Properties predicted by machine learning for known or invented materials (not calculations)

ML-r2SCAN run on trigonal Cd6Sr2BaO9 in P3m1, (0001)-oriented surface finished: ionisation energy = 4.30 eV
ML-r²SCAN+rVV10 run on NaCeAgSe3 in P21/m, (122) surface finished: ionisation energy = 4.99 eV
ML-r2SCAN run on orthorhombic barium zinc fluoride (BaZnF4) in Cmc21, (010)-oriented surface finished: ionisation energy = 7.60 eV
ML-r2SCAN run on orthorhombic Ta2ScO5N in Pna21, (310)-oriented surface finished: ionisation energy = 6.43 eV
ML-r2SCAN run on orthorhombic Ti3GeO8 in Cmmm, (111)-oriented surface finished: ionisation energy = 7.59 eV
ML-r2SCAN run on triclinic Ca3Mg8CrGe8O32 in P-1, (102)-oriented surface finished: ionisation energy = 6.30 eV
ML-r2SCAN run on orthorhombic thallium calcium bromide (TlCaBr3) in Pnma, (210)-oriented surface finished: ionisation energy = 6.62 eV
ML-r2SCAN run on orthorhombic Zn2OSe in Pmmn, (001)-oriented surface finished: ionisation energy = 5.70 eV
ML-r²SCAN+U run on orthorhombic PtO3 in I222, (001)-oriented surface finished: ionisation energy = 7.44 eV
ML-r2SCAN run on triclinic MoVCuTeO8 in P-1, (001)-oriented surface finished: ionisation energy = 6.10 eV
ML-r²SCAN+rVV10 run on monoclinic B2SF13As in P21/c, (100)-oriented surface finished: ionisation energy = 9.18 eV
ML-r²SCAN+U run on triclinic SnNi3MnCa3O8 in P1, (001)-oriented surface finished: ionisation energy = 4.20 eV
ML-r²SCAN+rVV10 run on GeAs4Se8 in F-43m, (111) surface finished: ionisation energy = 5.21 eV
ML-r²SCAN+rVV10 run on orthorhombic ordered CaBr0.75Cl0.25O in Pmmn, (111)-oriented surface finished: ionisation energy = 5.94 eV
ML-r²SCAN+rVV10 run on monoclinic sodium iron double tungstate (NaFeW2O8) in C2/c, (010)-oriented surface finished: ionisation energy = 7.16 eV
ML-r2SCAN run on monoclinic GaFe2Rb3O6 in P21, (12-1)-oriented surface finished: ionisation energy = 3.35 eV
ML-r2SCAN run on tetragonal AlCo2Nb2Sb in I-42d, (110)-oriented surface finished: ionisation energy = 4.30 eV
ML-r²SCAN+rVV10 run on tetragonal SnGa2Cd3Mg3Te7 in I-42d, (211)-oriented surface finished: ionisation energy = 5.03 eV
ML-r2SCAN run on monoclinic MoSrN3 in C2/m, (111)-oriented surface finished: ionisation energy = 4.09 eV
ML-r2SCAN run on Ta8O13(SO4)8 in R-3, (10-11) surface finished: ionisation energy = 8.18 eV
ML-r²SCAN+rVV10 run on COF2 in Pca21, (100) surface finished: ionisation energy = 9.18 eV
ML-r2SCAN run on tetragonal InY3Li4F16 in P-4, (110)-oriented surface finished: ionisation energy = 8.90 eV
ML-r²SCAN+rVV10 run on triclinic ordered Si0.5Ge0.5Po2O4 in P-1, (11-1)-oriented surface finished: ionisation energy = 5.06 eV
ML-r2SCAN run on triclinic C17H14O6 in P-1, (101)-oriented surface finished: ionisation energy = 5.78 eV